Mo₂O₈Sb (Fdd2, No. 43) was studied in ML-r2SCAN+U, where its maximum phonon gap equals 170 1/cm. Within ML-r2SCAN meta-GGA, Ca₂Mg₂SiSn (P4mm, No. 99) is found to have a maximum phonon gap of 3 1/cm. Within ML-r2SCAN+U, Ba₂Cl₂NiO₁₀Te₄ (Pc, No. 7) is found to have a maximum phonon gap of 51 1/cm. Pt₅Sr (P6/mmm, No. 191) was studied in ML-r2SCAN meta-GGA, where its maximum phonon gap equals 4 1/cm. Within ML-r2SCAN meta-GGA, Sn₂Sr₃ (P4₃2₁2, No. 96) is found to have a maximum phonon gap of 13 1/cm. CaF₆Fe₂ (P4₂/mnm, No. 136) was studied in ML-r2SCAN+U, where its maximum phonon gap equals 2 1/cm. La₃Pd₃Se₂Te₄ (Pbcm, No. 57) was studied in ML-r2SCAN+rVV10, where its maximum phonon gap equals 5 1/cm. rock-salt sodium hydride was studied in ML-r2SCAN meta-GGA, where its maximum phonon gap equals 264 1/cm. NaYMg30O32 (P4/mmm) was studied in ML-r2SCAN meta-GGA, where its maximum phonon gap equals 11 1/cm. BiLa₃O₆ (Pm, No. 6) was studied in ML-r2SCAN meta-GGA, where its maximum phonon gap equals 3 1/cm. Co₆GaGe (P4/mmm, No. 123) was studied in ML-r2SCAN meta-GGA, where its maximum phonon gap equals 0 1/cm. Within ML-r2SCAN+U, KO₂Pu (R3̄m, No. 166) is found to have a maximum phonon gap of 23 1/cm. Within ML-r2SCAN meta-GGA, BaO₆PtTe (I4̄, No. 82) is found to have a maximum phonon gap of 121 1/cm. Fe₁₄Mn₂₁Nb₃Si₂₃ (P1̄, No. 2) was studied in ML-r2SCAN meta-GGA, where its maximum phonon gap equals 8 1/cm. Ba₄Bi₄CaMg (R3, No. 146) was studied in ML-r2SCAN+rVV10, where its maximum phonon gap equals 36 1/cm. Ca₂CrN₄Zn (Pmn2₁, No. 31) was studied in ML-r2SCAN meta-GGA, where its maximum phonon gap equals 114 1/cm. Within ML-r2SCAN meta-GGA, GaO₆SrTe (P3m1, No. 156) is found to have a maximum phonon gap of 62 1/cm. Cs₆Ni₂O₇ (P2₁/c, No. 14) was studied in ML-r2SCAN+U, where its maximum phonon gap equals 214 1/cm. Within ML-r2SCAN meta-GGA, LaIn3Au2O6 (R-3m) is found to have a maximum phonon gap of 30 1/cm. Within ML-r2SCAN+U, SrMnF5 (C2/c) is found to have a maximum phonon gap of 36 1/cm. Within ML-r2SCAN meta-GGA, CCaO₆Te (Amm2, No. 38) is found to have a maximum phonon gap of 265 1/cm. SnTe₄Zn₂ (P4̄2m, No. 111) was studied in ML-r2SCAN+rVV10, where its maximum phonon gap equals 10 1/cm. Within ML-r2SCAN+rVV10, GeZn2 (P21/c) is found to have a maximum phonon gap of 3 1/cm. Within ML-r2SCAN meta-GGA, Ba3CdTa2O9 (P-3m1) is found to have a maximum phonon gap of 79 1/cm.